ML-r2SCAN+rVV10 and r2SCAN predicts that Ba₃In₂P₄ (No. 62) has a frequency of the highest polar LO mode of 320 1/cm.
ML-r2SCAN+U gives HfFeMoO4 (P63cm) a predicted derivative of the band gap with respect to ln V of 1.59 eV.